Properties predicted by machine learning for known or invented materials (not first-principles results).

When tetragonal calcium gallium sulfide (CaGa2S4) in I4/m is calculated with ML-r2SCAN meta-GGA, the electron effective mass is 0.5 m₀.

We ran ML-r²SCAN+rVV10 on monoclinic C14H10ClB3Pd in C2/c and found that its electron effective mass is 5 m₀.

We ran ML-r²SCAN+U on monoclinic lanthanum gallium oxide (LaGaO4) in P21/c and found that its electron effective mass is 1.2 m₀.

When orthorhombic potassium chromium molybdenum oxide (K3CrMo3O12) in Pca21 is calculated with ML-r2SCAN meta-GGA, the electron effective mass is 7 m₀.

We ran ML-r²SCAN+U on Cs2NaCoO4 in Fddd and found that its electron effective mass is 20 m₀.

When trigonal rubidium cobalt telluride (RbCoTe2) in P-3m1 is calculated with ML-r²SCAN+rVV10, the electron effective mass is 0.6 m₀.

When triclinic C12H8P8 in P-1 is calculated with ML-r²SCAN+rVV10, the electron effective mass is 1.6 m₀.

When tetragonal strontium lead tungsten oxide (SrPbW2O8) in I-4m2 is calculated with ML-r2SCAN meta-GGA, the electron effective mass is 1.3 m₀.

When orthorhombic Zn2InPTe2 in Imm2 is calculated with ML-HSE06 with spin-orbit coupling where it matters, over all directions, the electron effective mass is 0.12 m₀.

We ran ML-r²SCAN+rVV10 on monoclinic radium lanthanum bromide (RaLaBr5) in C2/c and found that its electron effective mass is 21 m₀.

When hexagonal cesium neodymium selenide (CsNdSe2) in P63/mmc is calculated with ML-r²SCAN+rVV10, the electron effective mass is 0.5 m₀.

When rhombohedral potassium calcium yttrium telluride (K2CaY2Te5) in R3m is calculated with ML-r²SCAN+rVV10, the electron effective mass is 0.5 m₀.

We ran ML-r²SCAN+rVV10 on triclinic C18H24N6O6S2 in P-1 and found that its electron effective mass is 7 m₀.

We ran ML-r²SCAN+rVV10 on Ba4TaNbBi2Se12 in P21212 and found that its electron effective mass is 0.8 m₀.

When monoclinic dysprosium titanium oxide (Dy2Ti2O7) in C2/m is calculated with ML-r2SCAN meta-GGA, the electron effective mass is 6 m₀.

When C7H6ClNO5 in P21 is calculated with ML-r²SCAN+rVV10, the electron effective mass is 7 m₀.